compound; symmetry; functional; logarithmic derivative of the magnetic moment with respect to volume
NiCo3As3S5; #146; ML-r2SCAN; 2.0
Y2LaFe4Ga3; P-4m2; ML-r2SCAN; 0.8
GdPd2; #227; ML-r2SCAN; 0.1
Lu3CrO6; #148; ML-r2SCAN+U; 0.1